Approximate values from a learned model for materials that may not exist (not first-principles results):

amorphous C60Ge27Ti13 oxide
functional: ML-r²SCAN with HSE06's shift
remark: a learned potential made the glass; this method failed a lab check
predicted Tauc band gap: 4.7 eV

FeOsSn4 (P3m1, #156), (10-10) surface plane
functional: ML-r²SCAN+rVV10
E_vac − EF: 4.3 eV

LaMgO6SrTa (P-1, #2)
functional: ML-r²SCAN+U, with HSE06's ε∞
total (electronic + ionic) dielectric constant: 25

AuF6Y (P422, #89)
functional: ML-HSE06 hybrid DFT
predicted electronic band gap: 4.3 eV